Approximate values: calculated results with some random noise added.

System: a Zr dopant on a Si site complexed with a Cu interstitial in alpha-quartz SiO2 (P3221); functional: approximate hybrid DFT (HSE06); binding energy (positive if they attract) (between neutral defects): 1.0 eV.
The table lists the approximate hybrid DFT (HSE06) binding energy (positive if they attract) (between neutral defects) for a N dopant on an O site complexed with a N dopant on an O site in argutite (GeO2) as about 0.0 eV.
Within the approximate hybrid DFT (HSE06) approximation, the binding energy (positive if they attract) (between neutral defects) for B on Ga's site next to interstitial Li in wurtzite GaN (P63mc) takes the value 0.3 eV.
The entry for a Si-on-C antisite complexed with a Si-on-C antisite in 4H-SiC records the approximate hybrid DFT (HSE06) binding energy (positive if they attract) (between neutral defects) as about 0.1 eV.
Density functional theory with approximate hybrid DFT (HSE06) puts the binding energy (positive if they attract) (between neutral defects) for a Si dopant on a Ga site complexed with a F interstitial in Ga1 In1 O4 Zn1 (P2/m, alloy in an ordered configuration) (remark: Si_Ga–F_i(0) can rearrange into a lower defect; Si_Ga–F_i can rearrange into a lower defect; F_i can rearrange into a lower defect) at 2.49 eV.
The approximate hybrid DFT (HSE06) binding energy (positive if they attract) (between neutral defects) for a Hf dopant on a Si site complexed with a Cu interstitial in alpha-quartz SiO2 is about 0.70 eV.
The approximate hybrid DFT (HSE06) prediction for the binding energy (positive if they attract) (between neutral defects) of Cd on Ga's site next to Zn on Ga's site in zinc-blende GaP (F-43m) is -0.03 eV.
Approximate hybrid DFT (HSE06) | an O dopant on a P site complexed with a vacant P site in In1 P1 (remark: the host may rearrange around O_P–v_P(0)) | binding energy (positive if they attract) (between neutral defects) | about 0.99 eV
The approximate hybrid DFT (HSE06) number for the binding energy (positive if they attract) (between neutral defects) of In at a substitutional site complexed with In at a substitutional site in Si is about 0.9 eV.
Question: For a La dopant on an Al site complexed with a Cu interstitial in α-Al2O3, what is the binding energy (positive if they attract) (between neutral defects) in approximate hybrid DFT (HSE06)? Answer: about 0.5 eV.
The approximate hybrid DFT (HSE06) result for the binding energy (positive if they attract) (between neutral defects) of a S dopant on a P site complexed with a Zn dopant on a Ga site in Ga1 P1 is 3.0 eV.
The approximate hybrid DFT (HSE06) functional places the binding energy (positive if they attract) (between neutral defects) for C on N's site next to Ge on Ga's site in wurtzite GaN (P63mc) at 3.41 eV.
Approximate hybrid DFT (HSE06) puts the binding energy (positive if they attract) (between neutral defects) for Hf on Ge's site next to a vacancy of Ge in alpha-quartz GeO2 (P3121) (remark: v_Ge can rearrange into a lower defect) at 2.21 eV.
Approximate hybrid DFT (HSE06) predicts the binding energy (positive if they attract) (between neutral defects) for a Si dopant on a Ga site complexed with a vacant In site in CuAu-type In0.5Ga0.5As (alloy in an ordered configuration) (remark: Si_Ga–v_In can rearrange into a lower defect; v_In can rearrange into a lower defect) to be about 0.87 eV.
For a Ga dopant on a Sn site complexed with a N dopant on an O site in alpha-SnO, the binding energy (positive if they attract) (between neutral defects) at the approximate hybrid DFT (HSE06) level of theory is about 0.86 eV.
Approximate hybrid DFT (HSE06) | Mg on Ti's site next to N on O's site in anatase TiO2 (I41/amd) | binding energy (positive if they attract) (between neutral defects) | about 2.4 eV
We consider a Cl dopant on a C site complexed with a vacant Si site in 4H-SiC (remark: v_Si can rearrange into a lower defect), for which the approximate hybrid DFT (HSE06) binding energy (positive if they attract) (between neutral defects) is about 7.92 eV.
For a Hf dopant on an Y site complexed with a vacant O site in cubic Y2O3, the binding energy (positive if they attract) (between neutral defects) at the approximate hybrid DFT (HSE06) level of theory is 0.1 eV.
